ML estimates for materials that may not exist (not calculations)

When monoclinic TiO (20-1) on top of β-Ba2TiO4 (001) is calculated with ML-r²SCAN+rVV10 (remark: this method failed a lab check), the work of separation W_sep is 1.05 J/m2.

When rhombohedral Bi (0001) on top of tetragonal MgSiAs2 (100) is calculated with ML-r²SCAN+rVV10 (remark: this method failed a lab check), the work of separation W_sep is 0.52 J/m2.

We ran ML-r²SCAN+rVV10 on cubic La2O3 (110) on top of orthorhombic Ca3AsN (100) (remark: this method failed a lab check) and found that its work of separation W_sep is 1.44 J/m2.

We ran ML-r²SCAN+rVV10 on orthorhombic Pd2B (010) on top of monoclinic NbSb2 (20-1) (remark: this method failed a lab check) and found that its work of separation W_sep is 1.90 J/m2.